Learned estimates of DFT results for possibly hypothetical materials:

We ran ML-r²SCAN+D3 on a-Si$_{24}$Sb$_{23}$Se$_{53}$ (at.%) (remark: a learned potential made the glass) and found that its form. energy is -0.22 eV per atom.
When a-Ge$_3$As$_4$Te$_6$S$_{87}$ (at.%) is calculated with ML-r²SCAN+D3 (remark: a learned potential made the glass), the form. energy is 0.03 eV per atom.